Neural-network predictions (not first-principles results):

When nickel substituting for titanium in Ti2Tb2O5S2 [#139] is calculated with ML-HSE06 (remark: further charges may be stable; 4f levels left out), the (0/−) defect level above the top of the valence band is 0.00 eV.
When InAgTeSe [#24] is calculated with ML-r2SCAN and r2SCAN+rVV10, the electronic contribution to the dielectric constant is 9.1.
We ran ML-r2SCAN+rVV10 on a neutral vacant tellurium site in GaMg2AgTe4 [#121] (Te-rich growth conditions) and found that its E_f is 2.90 eV.
When lithium bromide [#225] is calculated with ML-r²SCAN, the low-frequency dielectric constant is 15.0.
When FeLa5Si2O13 [#6] is calculated with ML-r²SCAN, the optical dielectric constant calculated with r2SCAN is 3.88.
We ran ML-r2SCAN+rVV10 with HSE06 band edges on monolayer ZrS3 on an Au(111) electrode (remark: this method failed a lab check) and found that its n-type Schottky barrier is 0.16 eV.
We ran ML-HSE06 on lanthanum substituting for strontium in V2Sr3O3S4 [#173] (remark: further charges may be stable) and found that its (+/0) defect level above the top of the valence band is 1.31 eV.
When amorphous Si71K15P14 oxide is calculated with ML-r2SCAN+rVV10 (remark: a learned potential made the glass), the E_form is -2.82 eV atom⁻¹.